Estimates from a network trained on simulations for known or invented materials:

According to ML-r2SCAN meta-GGA, LaHfGa in P-62m, #189 has a universal elastic anisotropy (AU) of 0.78.
At the ML-r2SCAN+rVV10 level, TlTa2F12 in P-1, #2 shows a universal elastic anisotropy (AU) of 2.53.
At the ML-r2SCAN+rVV10 level, GdOI in P4/nmm, #129 shows a universal elastic anisotropy (AU) of 3.5.
At the ML-r2SCAN meta-GGA level, CaTaRh2 in P4/mmm, #123 shows a universal elastic anisotropy (AU) of 0.254.
According to ML-r2SCAN meta-GGA, PdRuRhCo in Pmmm has a universal elastic anisotropy (AU) of 0.70.
At the ML-r2SCAN+rVV10 level, Ba5YO6 in C2/m, #12 shows a universal elastic anisotropy (AU) of 0.086.
At the ML-r2SCAN meta-GGA level, NiSn2P3 in Imm2, #44 shows a universal elastic anisotropy (AU) of 1.10.
At the ML-r2SCAN meta-GGA level, Ca3Ga4 in Immm, #71 shows a universal elastic anisotropy (AU) of 0.62.
At the ML-r2SCAN meta-GGA level, CrMoS6 in Pm-3m, #221 shows a universal elastic anisotropy (AU) of 1.44.
According to ML-r2SCAN meta-GGA, Rh2Ti3Te3 in R-3, #148 has a universal elastic anisotropy (AU) of 0.248.
According to ML-r2SCAN meta-GGA, La2CuGe2 in C2/m has a universal elastic anisotropy (AU) of 0.275.
At the ML-r2SCAN+U level, Mg2MnO2(YO3) in Pbam, #55 shows a universal elastic anisotropy (AU) of 0.43.
At the ML-r2SCAN+rVV10 level, MgAl2Se4 in I-42m, #121 shows a universal elastic anisotropy (AU) of 1.62.
At the ML-r2SCAN meta-GGA level, CaLaCuS3 in Pnma shows a universal elastic anisotropy (AU) of 0.29.
According to ML-r2SCAN+rVV10, Ba2Ga2Se3S2 in P-3m1 has a universal elastic anisotropy (AU) of 1.50.
At the ML-r2SCAN meta-GGA level, Cr3Bi2Pd3 in P-6m2, #187 shows a universal elastic anisotropy (AU) of 0.89.